Provenance: each value below was estimated by a machine-learned model emulating the named method, and none was calculated or measured. Some random noise has been added.

Q: What is the ML-estimated r2SCAN interfacial dopant segregation energy for In substituting for Si at the plane of contact between Ga and Si(001) (remark: an idealized interface)? A: -1.43 eV.
Within the ML-estimated HSE06 approximation, the binding energy (energy released when two neutral defects form a neutral pair) for a pair of adjacent defects in zinc-blende ZnSe comprising one S atom in place of a host Se atom and the Cu interstitial takes the value 0.4 eV.
Q: What is the ML-estimated r2SCAN interfacial dopant segregation energy for Mg on a host lattice site at the SiGe(001) face beneath a layer of VP4 (remark: an idealized interface)? A: -2.05 eV.
The ML-estimated HSE06 data give the binding energy (energy released when two neutral defects form a neutral pair) for the Cl interstitial adjacent to an interstitial Ni atom in zinc-blende BAs as 1.30 eV.
Going by ML-estimated r2SCAN, the relaxed work of separation (cost per unit area of detaching the film, with the impurity on the more favourable face) for In(101) bonded to LiNbO3(11-20) (lithium niobate structure) with an amount of F equivalent to 0.22 ML in between (remark: not checked against measurements) should be about 0.88 J/m².
Question: For the first-neighbour pair formed by an extra Pd atom between lattice sites and Si occupying one O site in β-Ga2O3, what is the binding energy (cost of moving the two defects far apart, all species neutral) in ML-estimated HSE06? Answer: 4.0 eV.
For the separation energy per unit area (after relaxation, impurity kept on the side that minimizes the energy) for CuPd(110) on Mo2N(001) (anti-anatase structure) with 11.1 atoms of Al per square nanometre trapped beneath the film (remark: this method has passed no lab check, and failed one on pairs that react), the ML-estimated r2SCAN+rVV10 value is 3.73 J/m2.
The ML-estimated r2SCAN value of the interfacial dopant segregation energy for In on the Si sublattice at the Si(110) face beneath a layer of Zr5Ge3 (remark: an idealized interface) is -1.2 eV.
What does ML-estimated r2SCAN give for the relaxed interfacial work of separation of an interface holding 7.9e14 F atoms per square centimetre between Sb(0001) and W2B(101) (CuAl2 structure) (remark: not checked against measurements)? about 0.0 J/m2.
When an interface holding 5.8 atoms/nm² of F between NiAl(110) and N-ended tungsten carbide-type TaN(10-12) (remark: this method has passed no lab check, and failed one on pairs that react) is treated with ML-estimated r2SCAN+rVV10, the relaxed work of separation (impurity left on the energetically preferred surface) is about 0.9 J/m².
The predicted work of separation for Sn(100) bonded to LiTaO3(10-10) (lithium niobate structure) with Al at an areal density of 12.1 nm^-2 in between (remark: not checked against measurements), using ML-estimated r2SCAN, is 1.0 J/m².
For a system consisting of the first-neighbour pair formed by Cr substituting for Ce and Ni at an interstitial site in CeO2 (Fm-3m) (remark: all defects neutral), the ML-estimated HSE06 pair binding energy is 2.7 eV.
